README: all listed values are machine-learned estimates of what the stated method would give and should not be cited as calculations or measurements. Some random noise has been added.

Checked the estimated HSE06 binding energy for the nearest-neighbour configuration of La occupying one C site and an interstitial Na atom in C (remark: all defects neutral) and got 4.9 eV.
The estimated r2SCAN interface segregation energy (lowest-energy interface site minus semiconductor bulk site) for the Te-on-Si substitution at the plane of contact between TaPt2 and Si(001) (remark: an idealized interface) is -1.63 eV.
Modelling Si substituting for Cu and the V_O defect in adjacent positions in the Cu2O lattice with estimated HSE06, one finds that the neutral binding energy (referenced to the two isolated neutral defects, positive if pairing is favoured) is 0.59 eV.
System: an extra Ru atom between lattice sites and an extra Co atom between lattice sites in adjacent positions in the SnO2 (P42/mnm) lattice; functional: estimated HSE06; binding energy (drop in energy from two distant neutral defects to one neutral pair): about -1.0 eV.
The binding energy that estimated HSE06 assigns to the nearest-neighbour configuration of an adsorbed Ag atom and an adsorbed Pd atom in monolayer WS2 (remark: all defects neutral) is about 1.2 eV.
With exchange and correlation described by estimated r2SCAN+rVV10, the relaxed film-substrate work of separation for an overlayer of Cr(110) on PbWO4(101) (scheelite structure) with 0.17 ML of N at the buried interface (remark: this method failed a lab check: a work of adhesion's change between two substrates) is 0.8 J/m².
Going by estimated HSE06, the pair binding energy (energy of the isolated neutral defects minus that of the neutral pair) for the Bi_N substitutional defect directly beside the Te-on-N substitution in Si3N4 (P63/m) should be 0.71 eV.
If you need the pair binding energy (neutral charge states, negative if unbound) for the Nb interstitial in the first coordination shell of the As-on-O substitution in θ-Al2O3, estimated HSE06 gives 4.7 eV.
Note on the Si monovacancy and Cd substituting for Si in adjacent positions in the zircon, ZrSiO4 lattice: binding energy (cost of moving the two defects far apart, all species neutral) with estimated HSE06 is 1.4 eV.
Within the estimated r2SCAN approximation, the dopant segregation energy (best interface site relative to the semiconductor interior, negative if the interface is preferred) for Ge occupying one Si site at an interface site in the PdSi (MnP type)/Si(110) stack (remark: an idealized interface) takes the value -0.12 eV.
